Predictions of a model fitted to DFT for known or invented materials (not calculations).

According to ML-HSE06+SOC, Si0.4375Ge0.5625/AlAs on Si(001) (remark: this method failed a lab check) has a CBO (second layer − the first layer) of -0.08 eV.
At the ML-r2SCAN with hybrid band edges level, the La0.8Hf0.2O1.6/GaN insulator-semiconductor interface (remark: a learned potential made the glass; this method failed a lab check) shows a CBO (insulator − the semiconductor) of 1.79 eV.
At the ML-r2SCAN+rVV10 with HSE06 band edges level, V(110) on AlPO4(10−12) (berlinite structure) shows an n-type SBH of 2.77 eV.
At the ML-r2SCAN+rVV10 with HSE06 band edges level, the R-3m Bi4Se3(0001)/Pnma LaAsTe(001) interface (remark: this method failed a lab check) shows an n-type SBH of 0.26 eV.